These calculated values have been blurred a little, so none is exact

## baddeleyite (ZrO₂), complex of N substituting for O and Cl substituting for O
approximate HSE06 results
remark: Cl_O–N_O(+6) may not be converged; Cl_O–N_O(+5) may not be converged
(6+/5+) thermodynamic transition level above the valence band edge: 0.38 eV

## Ga1 N1, complex of Ge substituting for Ga and C substituting for N
approximate HSE06 results
remark: the host may rearrange around C_N(+3)
complex binding energy (energy cost of separating the pair) for E_F at the VBM: -0.36 eV

## monoclinic HfO₂, complex of Zr substituting for Hf and Ta substituting for Hf
approximate HSE06 results
complex binding energy (energy cost of separating the pair) for Ta_Hf[+] + Zr_Hf[0] -> (Ta_Hf-Zr_Hf)[+]: -0.17 eV

## alpha-Al₂O₃ [R3̄c], complex of La substituting for Al and Ga substituting for Al
approximate HSE06 results
complex binding energy (energy cost of separating the pair) for E_F at the VBM: -0.41 eV